Estimated by a model fitted to DFT

formula; theory; remark; result
I4/mmm NbGa3(001) on F-43m GaSb(100); ML-r2SCAN+rVV10; this method failed a lab check: work of separation; work of separation per unit area 1.74 J/m^2
tetragonal TaNi2(110)/cubic Cu(110) interface; ML-r2SCAN+rVV10; -; work of separation per unit area 3.67 J/m^2
hexagonal SrP(10-10)/rhombohedral CaUO4(01-12) interface; ML-r2SCAN+rVV10; -; work of separation per unit area 1.56 J/m^2
cubic Co(100)/orthorhombic Cr3C2(101) interface; ML-r2SCAN+rVV10; -; work of separation per unit area 4.46 J/m^2
Fm-3m Tl2PtCl6(100) on F-43m CdTe(110); ML-r2SCAN+rVV10; -; work of separation per unit area 0.37 J/m^2
Os(0001)/YPO4(100) interface; ML-r2SCAN+rVV10; this method failed a lab check: a work of adhesion's change between two substrates; interface separation energy 0.85 J/m^2
Pm-3m TmAu(111) on Pmmn Cu3Sn(100); ML-r2SCAN+rVV10; -; work of separation per unit area 2.37 J/m^2
Fm-3m YPo(100) on Fd-3m Pd13Te3(100); ML-r2SCAN+rVV10; -; work of separation per unit area 2.52 J/m^2
rhombohedral RbTmS2(0001)/cubic CdS(111)A interface; ML-r2SCAN+rVV10; -; work of separation per unit area 0.33 J/m^2
trigonal HfTe2(0001)/monoclinic Nb2Se3(10-1) interface; ML-r2SCAN+rVV10; -; work of separation per unit area 0.33 J/m^2
Ba(110) on Si-ended Mo3Si(110) (A15 structure); ML-r2SCAN+rVV10; this method has passed no lab check, and failed one on pairs that react; interface separation energy 2.11 J/m^2
K(110)/B-terminated MgB2(10−14) interface; ML-r2SCAN+rVV10; this method has passed no lab check, and failed one on pairs that react; interface separation energy 1.01 J/m^2